Crystal & Space group & Method & Remark & Result \\
\hline
VGa2Au intermetallic & I4/mmm, #139 & ML-r2SCAN+rVV10 & - & estimated bandgap 0.0 eV \\
La3GdN2Cl6 & P-1, #2 & ML-r2SCAN+rVV10 & without LO-TO splitting & highest phonon wavenumber at q = 0 (without LO–TO splitting) 597 cm^-1 \\
Cu(100) (Fm-3m) with a Pd7Se4(010) (P2_12_12) overlayer, coincidence cell 2 & - & ML-r2SCAN+rVV10 & this method failed a lab check & work of separation per unit area 2.5 J m⁻² \\
LiGe2Si2 & P4/mbm, #127 & ML-DFT-r2SCAN & - & resistivity ρ at 300 K 31 μΩ cm \\